Neural-network predictions.

With ML-r2SCAN with HSE06 band edges, we obtain for Li incorporated on the Ca sublattice in Ca3MgF8 (space group Pm-3m, no. 221) (remark: further charges may be stable) an Ec − ε(0/-) of 6.9 eV.